Machine-learning estimates, not calculations

ML-estimated HSE06 run on β-Ga2O3, Ca_Ga-La_Ga pair finished: binding energy (positive if they attract) (between neutral defects) = 0.3 eV
estimated HSE06 run on h-BN [P63/mmc], N_B-Na_i pair finished: pair binding energy at total charge +1 = 0.62 eV
ML-estimated HSE06 run on alpha-SnO, Be on Sn's site next to N on O's site finished: binding energy in the neutral charge state = 0.44 eV
ML-HSE06 run on 2H-WS2 [P63/mmc], one O atom in place of a host S atom paired with a single Ti atom replacing W at nearest-neighbour distance finished: defect-pair binding energy for O_S(0) + Ti_W(0) → O_S–Ti_W(0) = 0.41 eV
ML-HSE06 run on CaF2 [Fm-3m], Lu_Ca-F_i pair (remark: shallow levels aren't counted) finished: 0/-1 level relative to the VBM = 9.17 eV
surrogate HSE06 run on 4H-SiC, one Mg atom in place of a host Si atom and substitutional Ga on the C site on neighbouring sites finished: complex binding energy with E_F at the conduction band's bottom = -1.43 eV
ML-predicted HSE06 run on wurtzite ZnO [P63mc], Ti on the Zn sublattice paired with substitutional Sn on the Zn site at nearest-neighbour distance finished: binding energy (Fermi level at mid-gap) = -1.61 eV
ML-estimated HSE06 run on monoclinic HfO2 [P21/c], Nb_Hf-Li_i pair finished: binding energy (Fermi level at the conduction band's bottom) = 0.12 eV